Formula, Symmetry, System, Method, Remark, Result
monoclinic Rh3Zn6NbTa2, "P21/m, No. 11", -, ML-r²SCAN, -, imaginary part of the dielectric constant due to interband transitions at 3 eV 17.7
orthorhombic Zn3Cs2S4, "Ibam, No. 72", -, ML-r2SCAN shifted to the HSE06 gap, -, ideal PCE at 0.5 μm absorber thickness (direct transitions only) 0.1 %
orthorhombic Na2PoO3, "Cmme, No. 67", -, ML-r2SCAN shifted to the HSE06 gap+SOC, -, real part of the refractive index for E ∥ c at 589 nm 1.96
orthorhombic Ti4P3, "Cmcm, No. 63", -, ML-r²SCAN, -, elastic stiffness constant C44 76.4 GPa
Os(0001) on top of C49-type ZrSi2(001), -, -, ML-r2SCAN+rVV10, this method failed a lab check, equilibrium contact angle 82 deg
rhombohedral FeNa3K3Br8, "R-3m, No. 166", -, ML-r2SCAN+U+rVV10 shifted to the HSE06 gap, -, Abbe number (νd) 33.2
rhombohedral Ni6Zn8Mg4Ca3, "R-3m, No. 166", -, ML-r²SCAN, -, imaginary part of the dielectric constant due to interband transitions at 3 eV 10.6
tetragonal Sn2Co3Hf, "P4/mmm, No. 123", -, ML-r²SCAN, -, molecular-field ordering temperature 572 K
triclinic WCr2BaO8, "P-1, No. 2", -, ML-r2SCAN+U shifted to the HSE06 gap, -, long-wavelength birefringence 0.205
"junction between InAs0.375P0.625 and GaSb, pseudomorphic on GaSb(001)", -, -, ML-HSE06+SOC, -, predicted Eg(InAs0.375P0.625) 0.65 eV
cubic Ni3MgO4, "Pm-3m, No. 221", -, ML-HSE, -, V/N 9.08 A^3/atom
tetragonal Pd4SrSi2, "P42/mnm, No. 136", -, ML-r²SCAN, -, maximum ρλ over the transport axes 18.5 ×10⁻¹⁶ Ω m²
orthorhombic BiLi2Rb, "Pmmn, No. 59", -, ML-r2SCAN+rVV10, -, atomisation energy per atom 2.21 eV atom⁻¹
tetragonal Ir28Sn6In3Nb3Zr12, "P4/mmm, No. 123", -, ML-r²SCAN, -, elastic stiffness constant C13 177 GPa
tetragonal Pt17InSc13Hf3Sr6, "P4mm, No. 99", -, ML-r²SCAN, -, V/N 21.2 A^3/atom
C17K13ClO2, P21, -, ML-HSE, -, predicted band-gap energy (incl. SOC) 3.05 eV
tetragonal Ti3Ge4, "I4/mmm, No. 139", -, ML-r²SCAN, -, elastic stiffness constant C44 69.1 GPa
monoclinic ZrK2Si6O15, "P21, No. 4", -, ML-r2SCAN+SOC, -, r2SCAN gap with SOC 5.76 eV
"junction between Zn0.3125Cd0.6875Te and MgTe, pseudomorphic on Zn0.9375Mg0.0625Te(110)", -, -, ML-HSE06+SOC, -, predicted Eg(MgTe) 2.61 eV
monoclinic Ga3Cr2Ta4O3, "C2/c, No. 15", -, ML-r²SCAN, -, largest sphere-integrated spin magnetic moment 2.42 μ_B
monoclinic Rh18Pd4Ir4Sn2Eu, "P2/m, No. 10", -, ML-r²SCAN, -, imaginary part of the dielectric constant due to interband transitions at 5 eV 5.60
triclinic Sn11Ge2Te10S3, "P-1, No. 2", -, ML-r2SCAN+rVV10 and r2SCAN, -, combined IR intensity of all vibrational modes 13634 km/mol
tetragonal Rh3Ru2Fe2Ga5V5Mn3, "I-4m2, No. 119", -, ML-r²SCAN, -, R_min at the reflectivity dip 53.4 %
orthorhombic Cu4BaO5, "Pmma, No. 51", -, ML-r²SCAN, -, highest infrared-active longitudinal optical mode frequency 651 1/cm
orthorhombic PuK2CsO5, "Immm, No. 71", -, ML-HSE, -, predicted band-gap energy (incl. SOC) 2.90 eV
monoclinic C2H9GeNO, "C2/m, No. 12", -, ML-r2SCAN+rVV10 shifted to the HSE06 gap, -, Abbe number (νd) 41.1
triclinic In3Ca3N5, "P-1, No. 2", -, ML-r2SCAN shifted to the HSE06 gap, -, Δn(589 nm) 0.213
orthorhombic Ba3SbP, "Pnma, No. 62", -, ML-r2SCAN+rVV10, -, linear pressure coefficient of Eg -28 meV/GPa
orthorhombic Fe2Bi2O5, "Pnma, No. 62", 300 K, ML-r2SCAN+U, -, CV per unit volume 2.43 MJ/(m³ K)
tetragonal ordered CaNi2Sn0.5Ge1.5, "P-4m2, No. 115", -, ML-r²SCAN, -, elastic stiffness constant C44 47.6 GPa
monoclinic Sn2CsMg2S6, "C2/m, No. 12", -, ML-r²SCAN, -, V/N 25.8 A^3/atom
monoclinic V3ScSr3N8, "P21/c, No. 14", -, ML-r2SCAN+SOC, -, valence-band spin splitting 0.00 meV